A fitted model's guesses for real and hypothetical materials (not first-principles results):

Tl2Pt3TiCl12 (P-1)
functional: ML-DFT-HSE06
estimated E_gap: 2.29 eV

Y5HfN6(10-1) slab (C2/m)
functional: ML-DFT-r2SCAN
electron work function: 1.76 eV

Rh2Pd3Sn (C2/m), neutral Rh vacancy, Rh-rich
functional: ML-DFT-r2SCAN
ΔEf: 0.61 eV

amorphous Al58Ga42 oxide
functional: an ML model of a learned potential
density: 3.55 g cm⁻³

AgTh2V3O12 (I41/amd)
functional: ML-DFT-r2SCAN
remark: without LO-TO splitting
highest Γ-point phonon frequency: 929 cm-1

In4SiGeO10 (C2)
functional: ML-DFT-r2SCAN
E_f: -2.00 eV/atom

Pt3V gate electrode on a-ZrO2, with 7 O/nm² at the interface
functional: ML-DFT-r2SCAN
remark: a learned potential made the glass; this method failed a lab check
gate electrode EWF: 5.59 eV

junction between MgSSe (56.25% Se) and AlAsSb (75% Sb), pseudomorphic on InAs(001)
functional: ML-HSE06 + SOC
remark: this method failed a lab check
CBO (second layer − the first layer): 0.15 eV

glassy Si–As–Sb (18 at.% Si, 41 at.% As and 41 at.% Sb)
functional: an ML model of a learned potential
density: 5.04 g cm⁻³

Cs4SrCa2Br10 (P21/c)
functional: ML-DFT-r2SCAN
r2SCAN-calculated ε_inf: 2.80

ordered Ga0.75In0.25N (Cm), N-on-In antisite (N_In), growth conditions giving the lowest defect formation energy
functional: ML-r2SCAN with HSE06 band edges
remark: further charges may be stable
formation energy with the Fermi level at midgap: 6.33 eV

CaCu12Ni8Pd9 (I-4m2)
functional: ML-DFT-r2SCAN
bulk modulus K: 164 GPa

Ba3YNb6 (P4/mmm)
functional: ML-DFT-r2SCAN
Drude plasma energy ħΩ_p: 2.93 eV

La2ScAlO(103) slab (P4/mmm)
functional: ML-DFT-r2SCAN
surface energy γ: 1.09 J m-2

MnNb2O6 (P21/c)
functional: ML-DFT-r2SCAN
E_f: -2.75 eV/atom

glassy Hf-Al-O-N (cation ratio Hf:Al = 75:25, N/(N+O) = 0.44)
functional: ML-r2SCAN+rVV10
remark: a learned potential made the glass
density: 8.71 g cm⁻³

mercury(II) molybdate (HgMoO4) (Cmcm)
functional: ML-r2SCAN+U
average electron effective mass: 1.12 m0

amorphous Hf55La45 oxynitride with 15% N
functional: ML-r2SCAN with HSE06's shift
remark: a learned potential made the glass; this method failed a lab check
estimated Eg (Tauc): 3.95 eV

ZrPt3 on GaN(10-10)
functional: ML-DFT-r2SCAN
interface energy E_int: 1.37 J m-2

KMg3TiBi4Pd3 (Cc)
functional: ML-DFT-r2SCAN
estimated E_gap: 0.00 eV

BN (F-43m), C on N's site
functional: an ML model of the study of a defect (r2SCAN+rVV10, against HSE06's band edges, with one trapped carrier's self-interaction removed)
remark: further charges may be stable
defect formation energy at mid-gap under the most favorable growth conditions: 0.68 eV

TiNbRh2 (I4/mmm)
functional: ML-DFT-HSE06
estimated E_gap: 0.00 eV

monolayer HfSe2 on Zn(0001)
functional: ML-r2SCAN+rVV10 with HSE06 band edges
remark: this method failed a lab check
Schottky barrier to the conduction band: 0.22 eV

Pt2TeSe2 (Ima2)
functional: ML-DFT (LDA)
modulus of rigidity (G): 31.0 GPa